These calculated values have been blurred a little, so none is exact.

The approximate r²SCAN lowest total energy found for defects 4.77 Å apart minus that of the nearest pair in the 0 charge state for Al on Hf's site next to F on O's site in monoclinic HfO2 (P21/c) is 0.5 eV.
Approximate r2SCAN (Ansatz, unrelaxed) E<sub>seg</sub> relative to the bulk for a-Ti<sub>0.33</sub>Si<sub>0.67</sub>/Si interface model 4 with P_Si in plane 3 (site 1, 4 Si in the first shell): about -0.3 eV.
Turning to the Zn<sub>Ga</sub>–Zr<sub>Ga</sub> complex in monoclinic gallium oxide, the approximate HSE pair binding energy (energy cost of separating the pair) for neutral pair from neutral constituents amounts to about 3.90 eV.
The pair binding energy (energy cost of separating the pair) for Li<sub>Ga</sub>′′ + F<sub>i</sub>′ -> (Li<sub>Ga</sub>-F<sub>i</sub>)′′′ obtained with approximate HSE for Li on Ga's site next to interstitial F in wurtzite GaN (P63mc) (remark: Li_Ga–F_i can rearrange into a lower defect; F_i can rearrange into a lower defect) is about -0.85 eV.
The approximate r2SCAN+rVV10 with HSE06 band edges functional places the conduction band lineup (ZrSeS measured from HfSe<sub>2</sub>) for a bilayer with ZrSeS on top of HfSe<sub>2</sub> at 0.15 eV.
Estimated barrier height Φ<sub>Bn</sub> for single-layer WSi<sub>2</sub>N<sub>4</sub> contacted by Ir (110) (remark: this method failed a lab check: a barrier's change between two contacts, against spectra) (approximate r2SCAN+rVV10 with HSE06 band edges): 1.03 eV.
For the conduction band lineup (CuInO<sub>2</sub> measured from ScN) of Fm-3m ScN (100) covered by R-3m CuInO<sub>2</sub> (01-12), approximate r2SCAN+rVV10 with HSE06 band edges yields about 0.3 eV.
[approximate HSE] The pair binding energy (energy cost of separating the pair) for neutral pair from neutral constituents for the As<sub>Te</sub>–H<sub>i</sub> complex in CdTe (cadmium telluride) is 2.6 eV.
Question: For Mn<sub>i</sub> migration in Si (silicon) (neutral, unpaired electrons: 3) (remark: The lowest form's or the saddle's largest moves, in the smaller cell and then in HSE06, add up to over 0.8 Å, so HSE06's value is less sure), what is the barrier to long-range migration in three dimensions in approximate r²SCAN? Answer: 1.2 eV.
If you need the interfacial segregation energy relative to bulk Si<sub>0.5</sub>Ge<sub>0.5</sub> for the Cl interstitial at the interface between Si<sub>0.5</sub>Ge<sub>0.5</sub> and the Si(111) substrate (1.95×10¹⁴ per cm²) (remark: the alloy is an ordered stand-in), approximate HSE gives about 0.09 eV.
Result for Si on In's site next to Sn on In's site in bixbyite In2O3 (Ia-3), approximate HSE level, pair binding energy (energy cost of separating the pair) for Si<sub>In</sub><sup>•</sup> + Sn<sub>In</sub><sup>•</sup> -> (Si<sub>In</sub>-Sn<sub>In</sub>)<sup>••</sup>: -0.05 eV.
Question: For Sn on Hf's site next to interstitial N in monoclinic HfO2 (P21/c), what is the (+2/+1) CTL below the CBM in approximate HSE? Answer: about 3.9 eV.
The approximate r²SCAN data give the migration barrier in the (0 0 1) plane for N<sub>i</sub> migration in SiC (silicon carbide) (P6<sub>3</sub>mc, 4H, neutral, unpaired electrons: 1) as about 2.6 eV.
Note that the approximate HSE interfacial segregation energy (Si bulk reference) for In replacing Ge or Si at the interface between Si<sub>0.5</sub>Ge<sub>0.5</sub> and the Si(111) substrate (1.95×10¹⁴ per cm²) (remark: the alloy is an ordered stand-in) is -0.28 eV.
The approximate r2SCAN (VASP, relaxed, force limit: 0.01, spin orbit: False) number for the change in electron Schottky barrier height of Sb in place of Ge in the film of an a-Ti<sub>0.50</sub>(Si,Ge)0.50-on-Si<sub>0.5</sub>Ge<sub>0.5</sub> contact (site 20 of wide sample 6, coordination 7 Ti + 1 Ge + 1 Si) is -0.18 eV.
The approximate HSE energy difference ΔE for As-site substitution in the first GaAs atomic layer, measured from the main interface site for the Te-for-As or Te-for-P substitution at the heterointerface of In<sub>0.5</sub>Ga<sub>0.5</sub>P on (001)-oriented GaAs (1.56×10¹⁴ per cm²) is about 0.0 eV.
